Task: estimate the ML-r2SCAN+U result for YScCu2O5 [P3m1].
Answer: hole mass 4 m_e

Task: estimate the ML-r2SCAN+rVV10 result for Hg2Cd2BeTe5 [I-4m2, #119].
Answer: hole mass 0.5 m_e

Task: estimate the ML-r2SCAN+U result for Ca4Sn3O10 [I4/mmm, #139].
Answer: hole mass 2.4 m_e

Task: estimate the ML-r2SCAN+rVV10 result for MgSi6C2F18 [P-43m].
Answer: hole mass 22 m_e

Q: What does ML-r2SCAN+rVV10 give for C10H10Br2F4N2O2U [C2/m, #12]?
A: The hole mass is 8 m_e.

Q: What does ML-r2SCAN+rVV10 give for RbBr [Pm-3m, #221]?
A: The hole mass is 1.5 m_e.

Q: What does ML-r2SCAN+U give for V2PbO5 [Imma]?
A: The hole mass is 5 m_e.

Q: What does ML-r2SCAN+U give for Ba7SrLi8Cr7BiO32 [P-1, #2]?
A: The hole mass is 22 m_e.

Task: estimate the ML-r²SCAN result for Ni2ZrF8 [Cm, #8].
Answer: hole mass 25 m_e

Task: estimate the ML-r2SCAN+rVV10 result for C12H44Cl12Lu2N6O4 [P-1, #2].
Answer: hole mass 9 m_e

Task: estimate the ML-r2SCAN+rVV10 result for CuN4Te4Cl2 [Pnma, #62].
Answer: hole mass 4 m_e

Q: What does ML-r2SCAN+rVV10 give for TlCaSeCl [R3m, #160]?
A: The hole mass is 0.7 m_e.